formula & space group & case & method & remark & result \\
\hline
amorphous ZnGeSiOx (Zn:Ge:Si = 47:35:18) & - & - & ML-r2SCAN+rVV10 & a learned potential made the glass & energy of formation ΔEf -1.94 eV atom⁻¹ \\
Al4Fe3Mn2 & C2/m & - & ML-r2SCAN & - & predicted Eg 0.00 eV \\
AlAsSb (Sb content 12.5%)/In0.375Al0.375Ga0.25P heterojunction, (001) orientation, at the in-plane lattice constant of GaAs & - & - & ML-HSE06 with spin–orbit coupling & this method failed a lab check & valence band discontinuity ΔEv (positive if higher in AlAs0.875Sb0.125) 0.42 eV \\
bilayer Hf3Te2 & - & - & ML-r2SCAN+rVV10 & this method failed a lab check & energy per unit area required to separate the layers 0.459 J/m2 \\
La4BiAs7 & C2/m & (100) surface & ML-r2SCAN+rVV10 & - & surface energy per unit area 0.81 J/m2 \\
V2MoGe6 & C222 & - & ML-r2SCAN & - & formation energy per atom -0.11 eV atom⁻¹ \\
AuAg2RbS2 & P-1 & temperature: 300 & ML-r2SCAN+rVV10 & - & Tr(κL)/3 of the isotopically pure material at 300 K (BTE, r2SCAN functional) 0.52 W/mK \\
La6N3S4Br & Pnma & - & ML-HSE06 & - & predicted Eg 2.15 eV \\
FeAg10S4F12 & R-3m & - & ML-r2SCAN & - & formation energy per atom -1.19 eV atom⁻¹ \\
Sn8Pb8O23 & Pmm2 & - & ML-r2SCAN & - & bulk modulus B0 99 GPa \\
W3Tl2Te7I6 & P31m & - & ML-HSE06 & - & predicted Eg 1.19 eV \\
film of BaSb on a-ZrO2, with 4.5 interfacial O atoms per nm² & - & - & ML-r2SCAN & a learned potential made the glass; this method failed a lab check & effective workfunction Φ_eff 4.00 eV \\
AlCuOI2 & P4/nmm & - & ML-HSE06+D3 & - & formation energy per atom -1.22 eV atom⁻¹ \\
Al4PdNiSr2 & Amm2 & - & ML-r2SCAN & - & shear modulus G 37.1 GPa \\
Sn3CuNd3Se2S9 & P2_13 & - & ML-r2SCAN & - & conduction-band effective mass 0.75 m_0 \\
C11H17NO(310) surface & C2 & - & ML-r2SCAN+U & - & surface energy per unit area 0.09 J/m2 \\